# Neural-network predictions for possibly hypothetical materials (not calculations)

compound & space group & functional & result \\
\hline
K$_2$NpPuSe$_4$ (001) surface & P2/m & an ML model of the study of adsorption in HSE06 (starting from r2SCAN's structures) & DFT-HSE06 adsorption energy of atomic fluorine -1.0 eV \\
Zn (111) surface & Fm$\bar{3}$m & ML-RPBE & CO adsorption energy (RPBE) 0.0 eV \\